Estimates from a network trained on simulations for possibly hypothetical materials (not calculations).

Q: What does ML-r2SCAN+rVV10 with HSE06 band edges give for trigonal SiTe2(0001) deposited on orthorhombic BaTiO3(100) (remark: this method failed a lab check)?
A: The electron barrier is 1.65 eV.

Task: estimate the ML-r2SCAN+rVV10 with HSE06 band edges result for cubic Au(110) deposited on trigonal AlPO4(10-10), lattice match 2 (remark: this method failed a lab check).
Answer: electron barrier 1.54 eV

Task: estimate the ML-r2SCAN+rVV10 with HSE06 band edges result for rhombohedral Ni3C(11-23) deposited on cubic NaCl(100) (remark: this method failed a lab check).
Answer: electron barrier 2.28 eV

Q: What does ML-r2SCAN+rVV10 with HSE06 band edges give for tetragonal MnPt(110) deposited on tetragonal ZnGeP2(110) (remark: this method failed a lab check)?
A: The electron barrier is 1.07 eV.

Q: What does ML-r2SCAN+rVV10 with HSE06 band edges give for monoclinic Pd5B2(100) deposited on tetragonal BaTiO3(100) (remark: this method failed a lab check)?
A: The electron barrier is 0.27 eV.

Q: What does ML-r2SCAN+rVV10 with HSE06 band edges give for cubic Cr(100) deposited on rhombohedral CuAlO2(01-12) (remark: this method failed a lab check)?
A: The electron barrier is 1.30 eV.

Task: estimate the ML-r2SCAN+rVV10 with HSE06 band edges result for Cmcm YGe(111) on P4/nmm CaHI(001) (remark: this method failed a lab check).
Answer: electron barrier 0.64 eV

Q: What does ML-r2SCAN+rVV10 with HSE06 band edges give for I4/mmm MoSi2(101) on R-3m MgAl2Se4(0001) (remark: this method failed a lab check)?
A: The electron barrier is 1.07 eV.

Q: What does ML-r2SCAN+rVV10 with HSE06 band edges give for P-6m2 MoP(10-10) on C2/c LaNbO4(110) (remark: this method failed a lab check)?
A: The electron barrier is 3.64 eV.

Task: estimate the ML-r2SCAN+rVV10 with HSE06 band edges result for Fddd TiGe2(111) on Pna21 ZnCl2(110) (remark: this method failed a lab check).
Answer: electron barrier 2.31 eV

Q: What does ML-r2SCAN+rVV10 with HSE06 band edges give for P63/mcm Mn5Ge3(0001) on I-42d SiO2(110), fit 4 (remark: this method failed a lab check)?
A: The electron barrier is 3.18 eV.

Q: What does ML-r2SCAN+rVV10 with HSE06 band edges give for C2/m NbAs2(001) on P21/c HfO2(11-1) (remark: this method failed a lab check)?
A: The electron barrier is 1.49 eV.

Task: estimate the ML-r2SCAN+rVV10 with HSE06 band edges result for hexagonal NbSe2(0001) deposited on hexagonal YSF(0001) (remark: this method failed a lab check).
Answer: electron barrier 2.50 eV

Task: estimate the ML-r2SCAN+rVV10 with HSE06 band edges result for hexagonal Pt2Si3(10-10) deposited on rhombohedral CaMgC2O6(10-14) (remark: this method failed a lab check).
Answer: electron barrier 2.82 eV

Task: estimate the ML-r2SCAN+rVV10 with HSE06 band edges result for rhombohedral Bi(0001) deposited on hexagonal CaAgAs(10-10) (remark: this method failed a lab check).
Answer: electron barrier 0.17 eV

Task: estimate the ML-r2SCAN+rVV10 with HSE06 band edges result for tetragonal CuAl2(211) deposited on rhombohedral CuRhO2(01-12) (remark: this method failed a lab check).
Answer: electron barrier 1.08 eV

Q: What does ML-r2SCAN+rVV10 with HSE06 band edges give for orthorhombic AuSn4(001) deposited on rhombohedral Ba3P2O8(0001) (remark: this method failed a lab check)?
A: The electron barrier is 4.53 eV.

Task: estimate the ML-r2SCAN+rVV10 with HSE06 band edges result for P42/mnm Ti2N(111) on R-3c LaAlO3(0001) (remark: this method failed a lab check).
Answer: electron barrier 0.81 eV

Q: What does ML-r2SCAN+rVV10 with HSE06 band edges give for C2/m CuAl(11-2) on F-43m AlAs(100), fit 2 (remark: this method failed a lab check)?
A: The electron barrier is 1.02 eV.

Task: estimate the ML-r2SCAN+rVV10 with HSE06 band edges result for cubic TiIr3(110) deposited on monoclinic AlNbO4(110) (remark: this method failed a lab check).
Answer: electron barrier 1.28 eV

Task: estimate the ML-r2SCAN+rVV10 with HSE06 band edges result for hexagonal HfB2(10-11) deposited on SiO2(100) [P41212] (remark: this method failed a lab check).
Answer: electron barrier 3.08 eV

Q: What does ML-r2SCAN+rVV10 with HSE06 band edges give for cubic NdSe(100) deposited on HfO2(100) [Pca21] (remark: this method failed a lab check; 4f levels left out)?
A: The electron barrier is 1.01 eV.

Task: estimate the ML-r2SCAN+rVV10 with HSE06 band edges result for tetragonal RuO2(100) deposited on cubic HfO2(111) (remark: this method failed a lab check).
Answer: electron barrier 3.27 eV

Task: estimate the ML-r2SCAN+rVV10 with HSE06 band edges result for cubic ScNi2(111) deposited on tetragonal AgInSe2(103) (remark: this method failed a lab check).
Answer: electron barrier -0.14 eV